Approximate values from a learned model for real and hypothetical materials

We ran ML-r²SCAN with HSE06 band edges on an O-on-Se substitution in S1 Se1 Zn2 [P3m1, No. 156] (remark: further charges may be stable) and found that its (0/-1) CTL above the VBM is 2.67 eV.